Approximate values: calculated results with some random noise added.

At the approximate r2SCAN+rVV10 with HSE06 band edges level, the hole barrier from Ba2BiSbO6 into BaZrN2 for R-3 Ba2BiSbO6(01-12) on P4/nmm BaZrN2(001) is -0.89 eV.
Question: For Si migration by the vacancy mechanism in TiO2 (P42/mnm, rutile, on Ti's site, paired with a vacancy of Ti, charge -4), what is the energy of the highest saddle point for an impurity jump in approximate HSE06? Answer: about 1.9 eV.
Result for rhombohedral RbSmSe2(11-20) grown on triclinic In4Sn3O12(001) (remark: 4f levels left out), approximate r2SCAN+rVV10 with HSE06 band edges level, hole barrier from RbSmSe2 into In4Sn3O12: about 2.7 eV.
This section concerns the Sn_Si defect at film site 11 of Si/a-Ti0.50Si0.50 interface sample 17 (coordination environment: 7 Ti, 2 Si), whose n-SBH change in approximate r2SCAN (VASP, relaxed, spin orbit: False) is about -0.06 eV.
Entry for Mg on Zn's site next to Sn on Zn's site in wurtzite ZnO (P63mc): approximate HSE06 E_bind (Fermi energy at the valence band edge, isolated defects minus complex) = 0.16 eV.
Using approximate r²SCAN, we find that the energy required to form a vacancy for vacancy-mediated germanium diffusion on the aluminum sublattice in fcc Al is 0.8 eV.
